Machine-learning estimates, not calculations

h-boron nitride, F-Mg pair (F_{N}–Mg_{B}) by ML-estimated HSE -> binding energy of the complex (neutral defects, positive means attraction) 5.03 eV